A fitted model's guesses (not calculations):

With ML-r2SCAN shifted to the HSE06 gap, we obtain for orthorhombic Mg2ZrAg2WF14 (Pma2) a double refraction at long wavelengths of 0.0260.
Calculations on Ga vacancy in Al5Ga3Hg3S15 (I-4) with ML-HSE (remark: further charges may be stable) yield a (0/-) CTL below the CBM of 1.61 eV.
With ML-r²SCAN, we obtain for monoclinic beryllium diphosphide (P21/c) a phonon contribution to the Helmholtz free energy (T = 600 K) of -19 meV atom⁻¹.
With ML-r²SCAN, we obtain for Mg2CrCuS2O12 (Aea2) an A^U of 0.92.
Calculations on monoclinic Mn2Co7Te3P2 (C2/c) with ML-r²SCAN yield a specific isochoric heat capacity c_v at T = 298 K of 0.333 kJ/(kg K).
Calculations on tetragonal TaGa (P4/mmm) with ML-r²SCAN yield a R(633 nm) of 55.4 %.
With ML-r2SCAN with HSE06 band edges, we obtain for F_Se in monoclinic Cu6Zn3Sn3Se4S8 (Cm) (remark: further charges may be stable) a (0/-) CTL below the CBM of 0.19 eV.
With ML-r2SCAN+rVV10, we obtain for the Ta2Se3(10-1) [P21/m]/BAs(111)A [F-43m] interface, coincidence cell 4 a closest atomic contact across the interface of 2.28 Å.
With ML-r2SCAN+rVV10, we obtain for orthorhombic HfTl2Bi6Sb (Cmmm) a ħω of the lowest plasmon of 12.8 eV.
Calculations on triclinic Be2Zn5Cd3Si5Se20 (P-1) with ML-r2SCAN shifted to the HSE06 gap yield an ideal PCE at 0.5 μm absorber thickness (direct transitions only) of 5.0 %.
With ML-r2SCAN shifted to the HSE06 gap, we obtain for trigonal K3Nb3B4CO13 (P31m) a long-wavelength refractive index of 1.91.
Calculations on Fe8O21 (P-1) with ML-HSE yield a sub-gap reflectivity R of 0.175.
With ML-r²SCAN, we obtain for GeAs7Ir7S8 (P213) a predicted hydrostatic deformation potential of the gap (dE_g/dlnV) of -1.18 eV.
Calculations on tetragonal La2Ni6ZnAu (P-4m2) with ML-r²SCAN yield a lowest bare plasma energy over all polarisations of 2.48 eV.
With ML-HSE, we obtain for monoclinic Ca3TiZr2N6 (C2/m) a sub-gap reflectivity R of 0.234.
Calculations on orthorhombic ScRhIr2B2 (Cmmm) with ML-r²SCAN yield a R(633 nm) of 51.6 %.